These calculated values have been blurred a little, so none is exact.

This section concerns As migration by the interstitial mechanism in BeO (P63mc, wurtzite, charge -1), whose migration barrier (in all three dimensions) in approximate HSE06 hybrid DFT is 0.75 eV.
Approximate HSE06 hybrid DFT puts the migration barrier (along [0 0 1]) for Ni diffusing interstitially in hafnium dioxide (Pca2_1, polar orthorhombic, q=+2, unpaired electrons: 2) at about 2.41 eV.
For reference, the approximate r2SCAN meta-GGA migration barrier (along [0 0 1]) for Fe diffusing interstitially in germanium oxide (P4_2/mnm, rutile, q=+3, unpaired electrons: 1) (remark: By the program's test, r2SCAN's top is a crossing of two electronic states, and not a smooth saddle; If the spin changes on the way, to 3 unpaired electrons, the barrier in r2SCAN in the smaller cell could be as low as 1.03 eV; If the spin changes on the way, to 5 unpaired electrons, the barrier in r2SCAN could be as low as 0.42 eV; In HSE06 the form with 5 unpaired electrons is 0.19 eV lower, and its own barrier is 0.32 eV) is about 1.43 eV.
The approximate r2SCAN meta-GGA result for the migration barrier (in all three dimensions) of P diffusing interstitially in boron monoarsenide (F-43m, zinc-blende, q=+1) is about 1.1 eV.
The approximate r2SCAN meta-GGA data give the migration barrier (in all three dimensions) for Zn migration by the interstitial mechanism in ZrO2 (P42/nmc, tetragonal, charge +2) (remark: r2SCAN's barrier changed by +0.35 eV from the smaller supercell to the larger, so it may not be converged in the cell's size; With this defect the whole of the smaller supercell can distort from the tetragonal structure, and fall in r2SCAN by 0.3 eV; The lowest form's or the saddle's largest moves, in the smaller cell and then in HSE06, add up to over 0.8 Å, so HSE06's value is less sure) as about 2.5 eV.
With approximate HSE06 hybrid DFT, the migration barrier (along [0 0 1]) for H diffusing interstitially in germanium oxide (P4_2/mnm, rutile, q=+1) is about 1.0 eV.
For the migration barrier (in all three dimensions) of vacancy-assisted diffusion of substitutional P on As sites in boron monoarsenide (F-43m, zinc-blende, q=+1) (remark: r2SCAN's barrier changed by +0.53 eV from the smaller supercell to the larger, so it may not be converged in the cell's size; The final single points moved r2SCAN's barrier by -0.16 eV, so it depends on the k-points, or on which electronic state a run finds; In r2SCAN the search met a form with two or more host atoms on other elements' sites, 4.3 eV under the path's top; In r2SCAN a state with 2 unpaired electrons is lower at the lowest form or the saddle, and no path was calculated in it), approximate HSE06 hybrid DFT yields about 5.67 eV.
Entry for Cl diffusing interstitially in aluminium arsenide (F-43m, zinc-blende, q=-1) (remark: r2SCAN's barrier changed by -0.40 eV from the smaller supercell to the larger, so it may not be converged in the cell's size): approximate r2SCAN meta-GGA migration barrier (in all three dimensions) = 1.2 eV.
The short answer is that the approximate r2SCAN meta-GGA migration barrier (within the (0 0 1) plane) for Li diffusing interstitially in aluminium oxide (R-3c, corundum, q=+1) is about 1.87 eV.
The migration barrier (along [0 1 0]) for S diffusing interstitially in indium gallium zinc oxide (P2/m, ordered crystalline, q=+2), according to approximate HSE06 hybrid DFT, is 1.22 eV.
Entry for Ru migration by the interstitial mechanism in YOF (R-3m, rhombohedral, charge +1, unpaired electrons: 1) (remark: The lowest form's or the saddle's largest moves, in the smaller cell and then in HSE06, add up to over 0.8 Å, so HSE06's value is less sure): approximate r2SCAN meta-GGA migration barrier (within the (0 0 1) plane) = about 3.78 eV.
